Surrogate-model predictions

Formula, Symmetry, System, Method, Remark, Result
bixbyite In2O3, Ia-3, F on O's site next to interstitial Li, surrogate HSE, -, binding energy (positive if they attract) (Fermi level at the conduction band's bottom) -0.35 eV
monoclinic zirconium oxide, -, Zn dopant on a Zr site adjacent to an In dopant on a Zr site, ML-estimated HSE, -, binding energy (positive if they attract) (In_Zr(-1) + Zn_Zr(-2) → In_Zr–Zn_Zr(-3)) -0.22 eV
4H-carborundum, -, Pd dopant on a Si site adjacent to a Ga dopant on a Si site, ML-HSE, -, binding energy (positive if they attract) (between neutral defects) 0.54 eV
m-hafnium dioxide, -, Ti dopant on a Hf site adjacent to a Be dopant on a Hf site, ML-predicted HSE, shallow levels aren't counted, transition level above valence band (+2/+1) 0.31 eV
diamond-cubic elemental silicon, -, "diffusion of the Ru_Si-V_Si complex, net charge 0", ML-predicted r²SCAN, -, migration barrier 1.76 eV
diamond (carbon), -, Te substitutional adjacent to a Be substitutional, estimated HSE, -, binding energy (positive if they attract) (between neutral defects) 8.22 eV
zinc-blende SiGe, F-43m, "Cd on Si's site next to P on Si's site, an ordered alloy", ML-HSE, -, binding energy (positive if they attract) (Cd_Si(-1) + P_Si(+1) → Cd_Si–P_Si(0)) 0.44 eV
monoclinic gallia, -, interstitial F atom adjacent to a Se dopant on an O site, estimated HSE, -, binding energy (positive if they attract) (Se_O(+2) + F_i(+1) → Se_O–F_i(+3)) 2.04 eV
indium gallium zinc oxide (InGaZnO4), #10, "Li dopant on an In site adjacent to a Ca dopant on a Zn site, ordered arrangement of the alloy atoms", surrogate HSE, -, binding energy (positive if they attract) (Ca_Zn(0) + Li_In(-2) → Ca_Zn–Li_In(-2)) 0.14 eV
hexagonal boron nitride, -, B vacancy adjacent to a Ca dopant on a B site, estimated HSE, shallow levels aren't counted, transition level above valence band (-1/-2) 3.94 eV
wurtzite ZnO, P63mc, Mo on Zn's site next to a vacancy of Zn, surrogate HSE, -, binding energy (positive if they attract) (between neutral defects) 4.74 eV
cubic gallium(III) arsenide, -, Re dopant on a Ga site adjacent to antisite Ga on the As sublattice, estimated HSE, -, binding energy (positive if they attract) (Fermi level at the valence band's top) 0.84 eV
corundum (aluminium oxide), -, interstitial Mn atom adjacent to a N dopant on an O site, ML-predicted HSE, shallow levels aren't counted, transition level above valence band (+4/+3) 0.11 eV
tetragonal strontium titanium oxide, #140, interstitial Fe atom adjacent to a Be dopant on a Ti site, ML-estimated HSE, -, binding energy (positive if they attract) (Be_Ti(-2) + Fe_i(+3) → Be_Ti–Fe_i(+1)) 1.28 eV
bulk 2H-tungsten(IV) selenide, -, "interstitial Au diffusion, singly positive", ML-predicted r²SCAN, -, migration barrier 0.79 eV
wurtzite GaN, P63mc, Al on Ga's site next to interstitial Fe, ML-estimated HSE, shallow levels aren't counted, transition level above valence band (+2/+1) 0.9 eV